NbBa2N3 [No. 36] by ML-DFT-r2SCAN => cell volume per atom 20.7 Å^3/atom
ZnCuS2O8 [No. 1] by ML-r2SCAN+U => cell volume per atom 11.4 Å^3/atom
GaCsTeSe [No. 15] by ML-DFT-r2SCAN => cell volume per atom 37.9 Å^3/atom
La3GeTe2 [No. 139] by ML-r2SCAN+rVV10 => cell volume per atom 32.9 Å^3/atom